Machine-learning estimates, not calculations

[estimated HSE06] SiC, interstitial Ru in charge state +1, 3C: energy barrier for diffusion (excluding formation) = 2.42 eV
[ML-predicted HSE06] HfSiO4 [I41/amd], Ge on interstitial sites in charge state -2, zircon-type: kinetic barrier to long-range diffusion = 0.85 eV
[estimated r2SCAN] InP [F-43m], Pt migration by the interstitial mechanism, zinc-blende, charge 0: migration energy = 0.74 eV
[ML-predicted HSE06] β-Si3N4, Sc atom at an interstitial site, q = +1: migration energy = 0.44 eV
[estimated HSE06] GeO2 [P3121], migration of interstitial niobium, α-quartz, charge 0: migration barrier = 1.27 eV
[ML-predicted r2SCAN] GaP [F-43m], La(Ga) diffusing via V(Ga) with charge -3, zinc-blende: kinetic barrier to long-range diffusion = 2.5 eV
[ML-r2SCAN] Al2O3, interstitial Si atom, q = +2, θ-phase: kinetic barrier to long-range diffusion = 0.97 eV
[surrogate r2SCAN] WSe2 [P63/mmc], interstitially diffusing Fe in charge state 0, bulk 2H: migration barrier = 1.03 eV
[ML-predicted HSE06] C [Fd-3m], interstitially diffusing Zn carrying total charge 0, diamond-cubic: migration barrier = 2.4 eV
[ML-estimated r2SCAN] monoclinic HfO2, Ru_int in the +1 charge state: migration enthalpy = 3.14 eV
[ML-estimated r2SCAN] TaC [Fm-3m], In on Ta moving with a neighbouring V_Ta, rock-salt: migration barrier = 5.28 eV
[ML-HSE06] orthorhombic Si2N2O, +2 state of Co interstitial: hopping barrier for long-range diffusion = 0.44 eV